Surrogate-model predictions

[ML-hybrid DFT (HSE06)] SbAsO3 (P21/c, #14), (100) surface plane, from the bulk band edges: valence band maximum below the vacuum level = 6.25 eV
[ML-hybrid DFT (HSE06)] AlVSiO6 (I-42d, #122), (112) surface plane, from the bulk band edges: valence band maximum below the vacuum level = 9.47 eV
[ML-r2SCAN+U] AgNi(GeO3)2 (C2/c, #15), (22-1) surface plane, from the bulk band edges: valence band maximum below the vacuum level = 6.84 eV
[ML-DFT (r2SCAN)] Ca2V2O7(O2) (C2/c, #15), (111) surface plane, from the bulk band edges: valence band maximum below the vacuum level = 6.61 eV